Estimates, from a fitted model

# ML-estimated Debye θ [K]
Hf0.93Zr0.07N0.97O0.01 [Fm-3m] is 440
Rh5Tb3O12 is 440
Au4LuCd is 180
DySi6AgMo9 is 440
W2Yb3 is 150
HfAl0.88Au1.12 is 260
TiMoPt2 is 370
SrO13 is 240
GaCdSbS is 230
BiNiPd is 200
Ga4Sb is 230
SiTeO is 200
LuMgCo0.03Cu3.97 [F-43m] is 290
Fe11Co6 is 470
TbBaSb is 190
YbHSeO is 240
InSiS3 is 250
AgCaP3O9 is 410
Ti4.8Zr0.2Sn3 is 330
HfH4 is 470
CaB3Ir is 480
SrCu2As1.75Sb0.25 [I4/mmm] is 230
Pd9SnLa2 is 280
SmSiPt is 260
CaLiSb is 300
Ni1.12Rh0.88 is 450
Ta20.4Ru5.7Ge3.82P0.08 is 320
PF3 is 160
La0.1Fe1.9O3 [R-3c] is 560
Mo3Rh is 380
Ir4HoSi12 [Im-3] is 400
Sb2Cr3S2 is 300